These calculated values have been blurred a little, so none is exact.

Modelling an In–Li defect pair (In$_\text{Ga}$–Li$_\text{Ga}$) in alpha-GaN with approximate r2SCAN meta-GGA, one finds that the binding energy of the complex for (In$_\text{Ga}$–Li$_\text{Ga}$)$^{-2}$ from In$_\text{Ga}^{0}$ + Li$_\text{Ga}^{-2}$ (positive = bound) is 0.4 eV.
In approximate HSE06 hybrid DFT, the binding energy of the complex for (Al$_\text{Sc}$–Vac$_\text{Sc}$)$^{-3}$ from Al$_\text{Sc}^{0}$ + Vac$_\text{Sc}^{-3}$ (positive = bound) associated with Al on Sc's site next to a vacancy of Sc in cubic Sc2O3 (Ia-3) is about 0.0 eV.
Here the binding energy of the complex for (La$_\text{Hf}$–La$_\text{Hf}$)$^{-2}$ from La$_\text{Hf}^{-1}$ + La$_\text{Hf}^{-1}$ (positive = bound) for a La–La defect pair (La$_\text{Hf}$–La$_\text{Hf}$) in polar orthorhombic HfO$_{2}$ (Pca2$_{1}$) is given by approximate r2SCAN meta-GGA as about -0.18 eV.
In the approximate r2SCAN meta-GGA description of a Sn–N defect pair (Sn$_\text{Si}$–N$_\text{i}$) in diamond cubic Si, the binding energy of the complex for (Sn$_\text{Si}$–N$_\text{i}$)$^{+1}$ from Sn$_\text{Si}^{0}$ + N$_\text{i}^{+1}$ (positive = bound) is 1.1 eV.
System: Ca on Hf's site next to Ta on Hf's site in monoclinic HfO2 (P21/c); functional: approximate HSE06 hybrid DFT; binding energy of the complex for E$_{F}$ = E$_{v}$ + E$_{g}$/2 (positive = bound): about 0.1 eV.
In approximate HSE06 hybrid DFT, the binding energy of the complex for E$_{F}$ = E$_{v}$ + E$_{g}$/2 (positive = bound) associated with Y on Hf's site next to interstitial H in HfSiO4 (I41/amd) is about 0.2 eV.
At the approximate HSE06 hybrid DFT level, the binding energy of the complex for E$_{F}$ = E$_{v}$ + E$_{g}$/2 (positive = bound) for C on Si's site next to interstitial N in 4H-SiC (P63mc) (remark: C_Si–N_i(0) can rearrange into a lower defect; C_Si–N_i can rearrange into a lower defect; N_i can rearrange into a lower defect) is about 2.03 eV.
For a B–Be defect pair (B$_\text{C}$–Be$_\text{C}$) in C (Fd$\bar{3}$m), approximate HSE06 hybrid DFT gives the binding energy of the complex for (B$_\text{C}$–Be$_\text{C}$)$^{-1}$ from B$_\text{C}^{-1}$ + Be$_\text{C}^{0}$ (positive = bound) as about 1.65 eV.
In approximate HSE06 hybrid DFT, the binding energy of the complex for E$_{F}$ = E$_{v}$ + E$_{g}$/2 (positive = bound) associated with a P–Ti defect pair (P$_\text{C}$–Ti$_\text{Si}$) in 4H-SiC (P6$_{3}$mc) is about 0.3 eV.
Next is a Mg–Nb defect pair (Mg$_\text{Ti}$–Nb$_\text{Ti}$) in anatase TiO$_{2}$ (remark: the host may rearrange around Mg_Ti–Nb_Ti(+2); the host may rearrange around Mg_Ti(+1)), where approximate HSE06 hybrid DFT puts the binding energy of the complex for (Mg$_\text{Ti}$–Nb$_\text{Ti}$)$^{+2}$ from Mg$_\text{Ti}^{+1}$ + Nb$_\text{Ti}^{+1}$ (positive = bound) at -0.28 eV.
With exchange and correlation described by approximate HSE06 hybrid DFT, the binding energy of the complex for E$_{F}$ = E$_{v}$ + E$_{g}$/2 (positive = bound) for a Hf–Zr defect pair (Hf$_\text{In}$–Zr$_\text{In}$) in c-In$_{2}$O$_{3}$ is -0.3 eV.
Note that the approximate r2SCAN meta-GGA binding energy of the complex for (Mg$_\text{Hf}$–Y$_\text{Hf}$)$^{-1}$ from Mg$_\text{Hf}^{0}$ + Y$_\text{Hf}^{-1}$ (positive = bound) for Mg on Hf's site next to Y on Hf's site in HfO2 (Pca21) (remark: the host may rearrange around Mg_Hf(0)) is about 0.4 eV.
Method: approximate HSE06 hybrid DFT; property: binding energy of the complex for (O$_\text{As}$–Si$_\text{As}$)$^{0}$ from O$_\text{As}^{+1}$ + Si$_\text{As}^{-1}$ (positive = bound); structure: an O–Si defect pair (O$_\text{As}$–Si$_\text{As}$) in zincblende GaAs; value: 0.52 eV.
We report the approximate HSE06 hybrid DFT binding energy of the complex for E$_{F}$ = E$_{v}$ + E$_{g}$/2 (positive = bound) for an O–P defect pair (O$_\text{P}$–P$_\text{In}$) in ZB InP as about 1.40 eV.
The table lists the approximate r2SCAN meta-GGA binding energy of the complex for (C$_\text{N}$–O$_\text{N}$)$^{0}$ from C$_\text{N}^{-1}$ + O$_\text{N}^{+1}$ (positive = bound) for a C–O defect pair (C$_\text{N}$–O$_\text{N}$) in alpha-GaN as about 1.00 eV.
For the binding energy of the complex for (O$_\text{P}$–Se$_\text{P}$)$^{+2}$ from O$_\text{P}^{+1}$ + Se$_\text{P}^{+1}$ (positive = bound) of O on P's site next to Se on P's site in zinc-blende InP (F-43m), approximate r2SCAN meta-GGA yields -0.4 eV.
The binding energy of the complex for E$_{F}$ = E$_{v}$ + E$_{g}$/2 (positive = bound) obtained with approximate HSE06 hybrid DFT for a Ca–Ca defect pair (Ca$_\text{Al}$–Ca$_\text{Al}$) in wurtzite AlN (P6$_{3}$mc) is -0.68 eV.
